Estimated by a model fitted to DFT

* bixbyite Sc2O3, sulfur diffusing interstitially, q=-2: surrogate DFT (r2SCAN) migration barrier 1.85 eV
* monoclinic HfO2, ruthenium diffusing interstitially, q=+3: ML-predicted DFT (r2SCAN) migration barrier 3.43 eV
* monoclinic ZrO2 in P21/c, vacancy of Zr next to interstitial Li: estimated hybrid DFT (HSE06) (remark: shallow levels aren't counted) E_CBM - E(+1/-1) 3.65 eV
* α-Al2O3 in No. 167, defect pair of oxygen-site iodine and aluminum-site gallium: ML-hybrid DFT (HSE06) Eb for neutral defects (energy cost of separating the pair) 1.13 eV
* zinc-blende ZnSe, chromium diffusing interstitially, q=+3: ML-DFT (r2SCAN) migration barrier 1.06 eV
* wurtzite AlN in P63mc, I on N's site next to a vacancy of N: surrogate hybrid DFT (HSE06) Eb for neutral defects (energy cost of separating the pair) 2.27 eV
* diamond cubic Si in No. 227, defect pair of a substitutional gallium atom and a substitutional silver atom: ML-hybrid DFT (HSE06) (remark: shallow levels aren't counted) E(0/-1) - E_VBM 0.66 eV
* B1 MgO, defect pair of magnesium-site tin and magnesium-site boron: ML-predicted hybrid DFT (HSE06) Eb for B_Mg[+1] + Sn_Mg[0] -> (B_Mg–Sn_Mg)[+1] (energy cost of separating the pair) 1.6 eV